Properties predicted by machine learning for possibly hypothetical materials (not calculations):

SiAs2 (silicon diarsenide) (Pbam), point defect H_i by an ML model of the study of a defect (r2SCAN+rVV10, against HSE06's band edges) (remark: further charges may be stable) → defect formation energy E_f (EF at midgap, most favorable chemical potentials) 1.64 eV
RbZn2HAs2O8 (P21/c), point defect H_i, growth conditions giving the lowest defect formation energy by ML-r2SCAN with HSE06 band edges (remark: further charges may be stable) → energy of defect formation with the Fermi level at the gap centre 0.57 eV
TaSn3Zr2LiO13 (P21), point defect H_i by an ML model of the study of a defect (r2SCAN, against HSE06's band edges, with one trapped carrier's self-interaction removed) (remark: further charges may be stable) → defect formation energy E_f (EF at midgap, most favorable chemical potentials) -0.29 eV
GeSi (F-43m), P on Si's site, in the growth that favours it most by ML-r2SCAN with HSE06 band edges (remark: further charges may be stable) → energy of defect formation with the Fermi level at the gap centre 0.54 eV
Hf2ON2 (P1), point defect Co_i by an ML model of the study of a defect (r2SCAN, against HSE06's band edges) (remark: further charges may be stable) → defect formation energy E_f (EF at midgap, most favorable chemical potentials) 2.35 eV
BaGeTeO6 (P-6c2), F on O's site, in the growth that favours it most by ML-r2SCAN with HSE06 band edges (remark: further charges may be stable) → energy of defect formation with the Fermi level at the gap centre 0.50 eV
YLa3O6 (Ia-3), point defect Zr_Y, growth conditions giving the lowest defect formation energy by ML-r2SCAN with HSE06 band edges (remark: further charges may be stable) → energy of defect formation with the Fermi level at the gap centre -1.48 eV
Ag2SnTe2S (Cmc21), interstitial Li by an ML model of the study of a defect (r2SCAN+rVV10, against HSE06's band edges) (remark: further charges may be stable) → defect formation energy E_f (EF at midgap, most favorable chemical potentials) 0.65 eV
InP (P63mc), Co on P's site by an ML model of the study of a defect (r2SCAN, against HSE06's band edges) (remark: further charges may be stable) → defect formation energy E_f (EF at midgap, most favorable chemical potentials) 2.41 eV
YRbSe2 (R-3m), point defect P_Se by an ML model of the study of a defect (r2SCAN+rVV10, against HSE06's band edges, with one trapped carrier's self-interaction removed) (remark: further charges may be stable) → defect formation energy E_f (EF at midgap, most favorable chemical potentials) 0.98 eV
orthorhombic antiperovskite Ca3SiO (Pnma), vanadium atom occupying a Ca lattice site, growth conditions giving the lowest defect formation energy by ML-r2SCAN with HSE06 band edges (remark: further charges may be stable) → energy of defect formation with the Fermi level at the gap centre 2.04 eV
ordered AgAlTe0.125S1.875 (C2), point defect N_S, growth conditions giving the lowest defect formation energy by ML-r2SCAN with HSE06 band edges (remark: further charges may be stable) → energy of defect formation with the Fermi level at the gap centre 1.92 eV
Nb3In7O18 (P1), point defect Cl_O, growth conditions giving the lowest defect formation energy by ML-r2SCAN with HSE06 band edges (remark: further charges may be stable) → energy of defect formation with the Fermi level at the gap centre 0.64 eV
In3AsSe6 (P-1), point defect H_i, growth conditions giving the lowest defect formation energy by ML-r2SCAN+rVV10 with HSE06 band edges (remark: further charges may be stable) → energy of defect formation with the Fermi level at the gap centre 1.04 eV
Cs5Ge2TeS6 (P-1), point defect S_i, growth conditions giving the lowest defect formation energy by ML-r2SCAN with HSE06 band edges (remark: further charges may be stable) → energy of defect formation with the Fermi level at the gap centre 0.61 eV
CaSr2BN3 (P4/mmm), point defect Al_B, growth conditions giving the lowest defect formation energy by ML-r2SCAN with HSE06 band edges (remark: further charges may be stable) → energy of defect formation with the Fermi level at the gap centre 1.94 eV